# Properties predicted by machine learning

Q: What does ML-r2SCAN give for SrPtAs2O5 (#115)?
A: The ⟨ω_ph⟩ is 328 1/cm.

Q: What does ML-r2SCAN give for Nd3InO6 (#36)?
A: The ⟨ω_ph⟩ is 291 1/cm.

Task: estimate the ML-r2SCAN result for NdZnPO (P4/nmm).
Answer: ⟨ω_ph⟩ 235 1/cm

Task: estimate the ML-r2SCAN result for SrPdF6 (#148).
Answer: ⟨ω_ph⟩ 279 1/cm

Task: estimate the ML-r2SCAN result for Rb3(SeO4)F (#140).
Answer: ⟨ω_ph⟩ 260 1/cm

Q: What does ML-r2SCAN give for K3Na3NdY2Ta3O15 (Ima2)?
A: The ⟨ω_ph⟩ is 305 1/cm.

Task: estimate the ML-r2SCAN result for Sn2O3 (#206).
Answer: ⟨ω_ph⟩ 317 1/cm

Q: What does ML-r2SCAN give for HfTi6Si6 (#191)?
A: The ⟨ω_ph⟩ is 269 1/cm.